Learned estimates of DFT results for materials that may not exist (not first-principles results)

| crystal | functional | remark | work of adhesion Wad (at most 2γ_metal) [J/m^2] |
|---|---|---|---|
| interface between CuAu(101) and B-terminated titanium diboride (0001) | ML-r²SCAN+rVV10 | this method failed a lab check | 2.84 |